{"compound": "ML ZrSe2 contacted by Au(110)", "method": "ML-r²SCAN+rVV10", "Wad (unrelaxed) [J/m2]": 0.82}
{"compound": "monolayer MoSSe (Se side down) on IrTe2", "method": "ML-r²SCAN+rVV10", "Wad (unrelaxed) [J/m2]": 0.32}
{"compound": "ML BiOBr contacted by graphite", "method": "ML-r²SCAN+rVV10", "Wad (unrelaxed) [J/m2]": 0.26}
{"compound": "ML GaSe contacted by As(0001)", "method": "ML-r²SCAN+rVV10", "Wad (unrelaxed) [J/m2]": 0.24}